Machine-learning estimates for materials that may not exist (not simulated directly).

Calculations on amorphous Ta$_{0.52}$Si$_{0.38}$Mg$_{0.1}$O$_x$ with an ML model of a learned potential yield a density of 4.9 g/cm³.
Calculations on amorphous Ge-Mg-O-N (cation ratio Ge:Mg = 52:48, N/(N+O) = 0.35) with an ML model of a learned potential yield a density of 3.6 g/cm³.